Every entry in this file is a machine-learned estimate of what the listed functional would return, not a calculated or measured result. Some random noise has been added.

The ML-HSE06 number for the pair binding energy (neutral defects, > 0 is attractive) of the complex formed by Si-site Ta and N-site Ca in sinoite (disilicon dinitride oxide) is 4.2 eV.
Result for Ta3N5(011) (pseudobrookite type) coated with Au(111), with 4.5 atoms of Zr per square nanometre at the boundary (remark: not checked against measurements), ML-r²SCAN level, work of separation (relaxed, with the impurity staying on whichever surface gives the lower energy): 1.7 J/m2.
For the film-substrate work of separation (including relaxation, with the impurity remaining on the surface where it is more stable) for Cu(111) on Al-terminated Nb2AlC(0001) (211 MAX type) with 6.7e14 O atoms per square centimetre where the two meet (remark: not checked against measurements), the ML-r²SCAN value is about 1.6 J/m2.
The ML-HSE06 pair binding energy (neutral defects, positive if bound) for Ni on Si's site next to interstitial Cu in zinc-blende SiGe (F-43m, an ordered alloy) is 1.65 eV.
